Estimates from a network trained on simulations for real and hypothetical materials (not calculations)

Calculations on Hf8P3NS4 in #164 with ML-r2SCAN yield an average sound velocity of 3.14 km/s. Calculations on Al5Cu7B5O7 in #12 with ML-r2SCAN yield an average sound velocity of 4.32 km/s. With ML-r2SCAN, we obtain for Pt7Si in #225 an average sound velocity of 1.85 km/s. Calculations on MnNi5As in P4/mmm with ML-r2SCAN yield an average sound velocity of 3.37 km/s. Calculations on LaRhGe in #129 with ML-r2SCAN yield an average sound velocity of 2.34 km/s. With ML-r2SCAN, we obtain for Nb6SiTe2 in P-62m an average sound velocity of 3.00 km/s. Calculations on HfZr2GaCu2Al3 in #38 with ML-r2SCAN yield an average sound velocity of 3.72 km/s. Calculations on Na2MnCl4 in #62 with ML-r2SCAN+U yield an average sound velocity of 2.13 km/s.